A fitted model's guesses for possibly hypothetical materials

Within ML-r2SCAN and HSE06, SrCu(SeO3)2 (C2/c) is found to have a static k value of 7.1.